Neural-network predictions for possibly hypothetical materials (not first-principles results):

Formula & Space group & System & Functional & Remark & Result \\
\hline
HfIr$_{3}$(110)/ScAl$_{3}$N$_{4}$(010) [wurtzite (11-20)] stack & - & - & ML-r²SCAN+rVV10 with HSE06 band edges & this method failed a lab check & electron barrier 2.56 eV \\
melt-quenched amorphous S$_{12}$Ni$_{62}$Te$_{26}$ & - & - & ML-r²SCAN with HSE06's shift & a learned potential made the glass; this method failed a lab check & estimated Tauc gap 2.18 eV \\
($\bar{1}$11) Ba$_{4}$Mg$_{2}$Al$_{3}$Cu$_{3}$Te$_{12}$ surface & P1, triclinic & from the bulk band edges & ML-r²SCAN+rVV10 & - & ionization potential 4.73 eV \\
cesium mercury bromide (Cs$_{2}$Hg$_{3}$Br$_{8}$) & Cm, monoclinic & - & ML-r2SCAN meta-GGA & - & electronic permittivity 3.44 \\
1L-MoS$_{2}$ covered by amorphous ScYO$_{3}$ & - & - & ML-r²SCAN with hybrid band edges & a learned potential made the glass; this method failed a lab check & electron barrier 3.32 eV \\
melt-quenched amorphous As$_{6}$Si$_{7}$S$_{87}$ & - & - & ML-r²SCAN+D3 & a learned potential made the glass & formation energy -0.11 eV/atom \\
cesium protactinium bromide (CsPaBr$_{6}$) & R$\bar{3}$, rhombohedral & (01$\bar{1}$2) surface plane & ML-r2SCAN meta-GGA & - & adsorption energy of CO by r2SCAN -0.24 eV \\
barium indium phosphide (Ba$_{3}$InP$_{3}$) & Cmce, orthorhombic & phosphorus antisite on the indium site (P$_\text{In}$) & ML-HSE06 hybrid DFT & further charges may be stable & transition level above valence band (+1/0) 0.87 eV \\